Estimates, from a fitted model

Columns: ML-estimated Debye temperature [kelvin]; ML-estimated modulus of rigidity [GPa]
TeBMo, 290, 47.3
Sm<sub>2</sub>Nd<sub>0.3</sub>Ru<sub>3.2</sub>S<sub>2</sub>, 260, 45.1
cubic Ce<sub>0.5</sub>Yb<sub>0.5</sub> (Fm-3m, No. 225), 120, 12.1
BrO2, 200, 11.1
Lu<sub>0.63</sub>MgSc<sub>0.37</sub>Si, 400, 56
O<sub>8</sub>SrV<sub>2</sub>Zr, 390, 35.9
Al<sub>0.98</sub>In<sub>0.02</sub>P, 520, 47.7
Re0.84Mo0.16, 370, 153
Hf4.8V0.2Sb, 220, 59
Pd3C2, 270, 42.0
CIrRh<sub>2</sub>Ru<sub>2</sub>, 410, 138
H<sub>5</sub>Nd<sub>2</sub>Pd<sub>3</sub>, 280, 35.8
IrP, 340, 95
GeHfIr, 290, 92
CuNb<sub>4</sub>Si, 400, 99
Cs<sub>2</sub>GdO<sub>3</sub>, 210, 18.8
As<sub>5</sub>Ce<sub>3</sub>Ti, 270, 47.3
Pd<sub>2</sub>Zr, 240, 38.3
LaTbSSeO, 270, 39.6
Ta4Pt3Te16, 160, 21.5
Mo4PtSi3, 400, 108
Ca<sub>2</sub>O<sub>5</sub>Se, 410, 33.0
Bi<sub>2</sub>Cs<sub>6</sub>Nb<sub>2</sub>O<sub>16</sub>Sr<sub>5</sub>, 250, 26.9
SrSi4N6, 730, 103
Gd<sub>5</sub>Hg<sub>4</sub>Pt<sub>2</sub>, 170, 28.8
Ga15Ir2O15, 440, 70
LuFe<sub>1.17</sub>Ni<sub>0.83</sub>Si<sub>2</sub>, 400, 79
Ru<sub>2</sub>Sb<sub>2</sub>Sr, 240, 38.2
BRuTa, 430, 164
orthorhombic AgTb6Te2 (No. 62), 190, 27.7
CoLu, 280, 48.2
Au<sub>4</sub>Ir<sub>3</sub>, 230, 66